This document contains no calculations or measurements, only machine-learned estimates of what each named method would give. Some random noise has been added.

Here the Eb (neutral pair from neutral constituents, positive if bound) for a S atom occupying a Si lattice site adjacent to a Sr atom occupying a Ge lattice site (S_{Si}–Sr_{Ge}) in zinc blende Si0.5Ge0.5 (ordered alloy) is given by estimated hybrid DFT (HSE06) as 3.1 eV.
For a C-for-Si substitution next to Pd at an interstitial site in zinc-blende Si0.5Ge0.5 (ordered alloy), the E_bind for neutral defects (isolated defects minus complex) expected from estimated hybrid DFT (HSE06) is 0.23 eV.
Property: dopant segregation energy; system: an extra Al atom between lattice sites placed at the Er-on-Si(110) interface (remark: an idealized interface); estimated DFT (r2SCAN) value: about -3.1 eV.
For the Ga-F pair (Ga_Ge–F_i) in zinc blende SiGe (an ordered alloy), the complex binding energy for neutral pair from neutral constituents (positive = bound) expected from estimated hybrid DFT (HSE06) is about 1.2 eV.
The predicted capture energy (drop in energy on adding one neutral interstitial to the neutral cluster) for one F atom in an interstitial position trapped by the S4V complex in Ge, using estimated hybrid DFT (HSE06), is 1.40 eV.
Estimated DFT (r2SCAN) puts the segregation energy (final minus initial energy as the dopant leaves the semiconductor interior for the best interface site) for an interface between amorphous Ta0.7Ga0.3O2.2 and Si(001) containing a substitutional As atom (remark: an idealized interface; a learned potential made the glass) at 0.0 eV.
Entry for the Ni(111)/RuO2(100) stack with 0.18 ML of S between the layers (remark: not checked against measurements): estimated DFT (r2SCAN) relaxed separation work = 0.80 J m-2.
Turning to α-germanium containing one N atom in an interstitial position attached to a dopant-vacancy complex of composition B2V, the estimated hybrid DFT (HSE06) trapping energy (energy released when the neutral cluster binds one more neutral interstitial) amounts to 3.3 eV.
Using estimated hybrid DFT (HSE06), we find that the pairing energy (positive if bound) for neutral defects for a substitutional La atom neighboring a substitutional Ni atom in Si-I is about 1.9 eV.
Applied to Be on the Si sublattice at the interface between amorphous Sc0.9Al0.1O1.5 and Si(001) (remark: an idealized interface; a learned potential made the glass), estimated DFT (r2SCAN) gives the interfacial segregation energy as about -0.8 eV.
System: the Al–Na complex (Al_Hf–Na_i) in zircon-type HfSiO4; functional: estimated hybrid DFT (HSE06); binding energy Eb for neutral defects (positive if bound): about 6.9 eV.
The predicted complex binding energy for neutral pair from neutral constituents (> 0 is attractive) for a defect pair of substitutional Bi on the O site and substitutional Pd on the Ce site in ceria (cerium(IV) oxide) (Fm-3m, cubic), using estimated hybrid DFT (HSE06), is 4.9 eV.
For Si substituting for Ge at the plane of contact between LaPt2 and Ge(111) (remark: an idealized interface), we find the estimated DFT (r2SCAN) segregation energy (best interface site versus semiconductor bulk, negative values favour pile-up) to be -0.7 eV.
Property: work of separation; system: Rh(111) deposited over B at 2/3 monolayer coverage on LaPO4(010) (remark: this method failed a lab check: a work of adhesion's change between two substrates); estimated r²SCAN+rVV10 value: 1.05 J m-2.
For interstitial N at the Si(110) face beneath a layer of YGe (CrB type) (remark: an idealized interface), the interface segregation energy (referenced to the dopant inside the semiconductor, negative if the best interface site attracts it) at the estimated DFT (r2SCAN) level of theory is -2.8 eV.
For a system consisting of the Nb(110)-on-polar orthorhombic hafnia-type ZrO2(210) interface carrying H impurities at 3.4e14 cm⁻² (remark: this method failed a lab check: a work of adhesion's change between two substrates), the estimated r²SCAN+rVV10 relaxed separation work (lower of the values for leaving the impurity on the film or on the substrate) is about 1.58 J m-2.
The estimated DFT (r2SCAN) functional places the relaxed film-substrate work of separation for Pb-terminated PbTiO3(100) covered first with Al at 13.8 atoms per nm² and then with Re(0001) (remark: not checked against measurements) at about 0.93 J m-2.
The binding energy (positive if they attract) (between neutral defects) for Cu(Al)–Cl(O) in rhombohedral LaAlO₃, according to estimated hybrid DFT (HSE06), is about 4.4 eV.
